Formula; Space group; Functional; ε2 at 1 eV excluding the intraband (Drude) term
Ti8Si; C2/c; ML-r²SCAN; 47.4
Ca4MgFe3Cu16; Pbam; ML-r²SCAN; 40.4
NbNi3Ga2; P4/mmm, no. 123; ML-r²SCAN; 20.1
Ni3Cu13; C2/m, no. 12; ML-r²SCAN; 23.6